Machine-learning estimates, not calculations

Formula & Functional & Remark & Result \\
\hline
CaZn$_2$P$_2$ (10$\bar{1}$1) with a ScPt (110) overlayer & ML-predicted r²SCAN+rVV10 & this method failed a lab check: work of separation & ideal work of separation (W$_{sep}$) 1.41 J m-2 \\
Zr$_3$Ge (100) with a Cr$_5$B$_3$ (101) overlayer & ML-predicted r²SCAN+rVV10 & - & ideal work of separation (W$_{sep}$) 5.08 J m-2 \\
SrZnO$_2$ (101) with a Ni$_3$Sn$_4$ (100) overlayer & ML-predicted r²SCAN+rVV10 & this method failed a lab check: work of separation & ideal work of separation (W$_{sep}$) 1.57 J m-2 \\
Na (110)/V$_2$C (110) & ML-predicted r²SCAN+rVV10 & this method has passed no lab check, and failed one on pairs that react & separation work 1.26 J m-2 \\
Pm-3m LaPb3(111) on I4/mcm KN3(100) & ML-predicted r²SCAN+rVV10 & this method failed a lab check: work of separation & ideal work of separation (W$_{sep}$) 0.58 J m-2 \\
Pnma SrNbO3(010) on I4/mmm In(101) & ML-predicted r²SCAN+rVV10 & - & ideal work of separation (W$_{sep}$) 1.16 J m-2 \\
CuGaSe$_2$ (110) with a HfGeTe$_4$ (010) overlayer & ML-predicted r²SCAN+rVV10 & - & ideal work of separation (W$_{sep}$) 0.29 J m-2 \\
NdB$_6$ (111) with a Ni$_3$Sn$_4$ (100) overlayer & ML-predicted r²SCAN+rVV10 & - & ideal work of separation (W$_{sep}$) 2.06 J m-2 \\